Calculated results with some random noise added

hafnium zirconate (HfZrO$_4$) (space group Pc, #7), oxygen–tungsten defect pair (O$_\text{i}$–W$_\text{Hf}$), an ordered alloy; approximate HSE06 hybrid DFT; E$_b$ for neutral pair from neutral constituents (positive = bound): 2.65 eV
theta-aluminum(III) oxide (space group C2/m, #12), silicon–nitrogen defect pair (Si$_\text{Al}$–N$_\text{O}$); approximate HSE06 hybrid DFT; E$_b$ for neutral pair from neutral constituents (positive = bound): 5.05 eV
monoclinic gallium sesquioxide, zirconium–lithium defect pair (Zr$_\text{Ga}$–Li$_\text{Ga}$); approximate HSE06 hybrid DFT; E$_b$ for neutral pair from neutral constituents (positive = bound): 3.65 eV
4H-carborundum, scandium–scandium defect pair (Sc$_\text{Si}$–Sc$_\text{Si}$); approximate HSE06 hybrid DFT; E$_b$ for Sc$_\text{Si}$′ + Sc$_\text{Si}^{×}$ → (Sc$_\text{Si}$–Sc$_\text{Si}$)′ (positive = bound): -0.04 eV
diamond cubic Si (space group Fd-3m), vacancy of Si next to interstitial Li; approximate HSE06 hybrid DFT (remark: the atom fills the vacancy; the host may rearrange around v_Si(-2)); E$_b$ for V$_\text{Si}$′′ + Li$_\text{i}^{•}$ + e⁻ → (V$_\text{Si}$–Li$_\text{i}$)′′ (positive = bound): 1.84 eV
monoclinic hafnium(IV) oxide (space group P2$_1$/c, #14), hydrogen–lanthanum defect pair (H$_\text{i}$–La$_\text{Hf}$); approximate HSE06 hybrid DFT; E$_b$ for La$_\text{Hf}$′ + H$_\text{i}^{•}$ → (La$_\text{Hf}$–H$_\text{i}$)$^{×}$ (positive = bound): 0.19 eV
wurtzite ZnO (space group P63mc), Cu on Zn's site next to N on O's site; approximate HSE06 hybrid DFT; E$_b$ for Cu$_\text{Zn}^{×}$ + N$_\text{O}$′ → (Cu$_\text{Zn}$–N$_\text{O}$)′ (positive = bound): 0.2 eV
β-trisilicon tetranitride (space group P6$_3$/m, #176), carbon–boron defect pair (C$_\text{N}$–B$_\text{Si}$); approximate HSE06 hybrid DFT; E$_b$ for neutral pair from neutral constituents (positive = bound): 1.03 eV
monoclinic zirconium(IV) oxide (space group P2$_1$/c, #14), germanium–carbon defect pair (Ge$_\text{Zr}$–C$_\text{O}$); approximate HSE06 hybrid DFT (remark: some electrons of C_O–Ge_Zr(-4) may be the host's own); E$_b$ for C$_\text{O}$′′ + Ge$_\text{Zr}$′′ → (C$_\text{O}$–Ge$_\text{Zr}$)′′′′ (positive = bound): -0.91 eV
aluminium nitride (AlN), nitrogen–germanium defect pair (N$_\text{i}$–Ge$_\text{Al}$); approximate HSE06 hybrid DFT; E$_b$ for Ge$_\text{Al}^{•}$ + N$_\text{i}^{•}$ → (Ge$_\text{Al}$–N$_\text{i}$)$^{••}$ (positive = bound): -0.6 eV
gallium mononitride (GaN), hydrogen–silicon defect pair (H$_\text{i}$–Si$_\text{Ga}$); approximate HSE06 hybrid DFT; E$_b$ for neutral pair from neutral constituents (positive = bound): 1.34 eV